These calculated values have been blurred a little, so none is exact.

The top of the highest hop in which the guest moves for diffusion of the Sn_Si-V_Si complex in SiC (P63mc, no. 186, 4H, charge state 0, unpaired electrons: 2), according to approximate r2SCAN, is about 3.62 eV.
Going by approximate HSE06, the transition level above valence band (+2/+1) for O_i-Sn_In in c-In2O3 should be about 0.72 eV.
[approximate r2SCAN+rVV10 with HSE06 band edges] The valence offset (film less substrate) for cubic ZrO2 (110) on a tetragonal InGaP2 (100) [zincblende (110)] substrate is -2.4 eV.
For P incorporated on Ge or Si sites at the boundary between the Si0.5Ge0.5 layer and the underlying Si(111) (1.95·10¹⁴ at./cm²) (remark: the alloy is an ordered stand-in), the approximate HSE06 segregation energy (from the interior of Si) is about 0.0 eV.
Within the approximate r2SCAN+rVV10 with HSE06 band edges approximation, the hole barrier from the lower sheet into the upper for a bilayer with BiOCl on top of PbI2 (remark: this method failed a lab check: barrier for holes) takes the value about 1.2 eV.
According to approximate r2SCAN, the shift of the band offsets (In0.5Al0.5P less In0.5Ga0.5P) for Bi in place of P at the interface of In0.5Al0.5P on In0.5Ga0.5P(001) (1.55×10¹⁴ per cm²) equals about 0.01 eV.
At the approximate HSE06 level, the migration barrier (within the (0 0 1) plane) for Ge migration by the interstitial mechanism in SiC (P63mc, 4H, charge 0) is about 1.9 eV.
